Estimates for ideal, clean interfaces

Compound & Theory & Remark & Work of separation [J/m2] \\
\hline
cubic Mg$_{3}$NF$_{3}$(100) grown on cubic SrCl$_{2}$(111) & ML-estimated r2SCAN+rVV10 & - & 0.4 \\
orthorhombic PtGe$_{2}$(110) grown on tetragonal Rb$_{2}$HgO$_{2}$(101) & ML-estimated r2SCAN+rVV10 & this method failed a lab check: work of separation & 0.46 \\